Table 1. Selected properties of AsMo. ML-estimated highest phonon frequency: 283 cm-1
Table 1. Selected properties of MgB6 [P21/m]. ML-estimated enthalpy of formation: -0.19 eV/atom
Table 1. Selected properties of Ho6TiNbAlO15. ML-estimated static dielectric constant: 26
Table 1. Selected properties of GaGe2. ML-estimated enthalpy of formation: -0.07 eV/atom
Table 1. Selected properties of Sr2InCl7. ML-estimated atomic volume: 27 Å³
Table 1. Selected properties of Cu4Ge(PTe3)4. ML-estimated band gap: 0.60 electronvolts
Table 1. Selected properties of Rb4V21S24. ML-estimated band gap: 0.46 electronvolts
Table 1. Selected properties of I2Sb3. ML-estimated transverse sound velocity: 1.38 km/s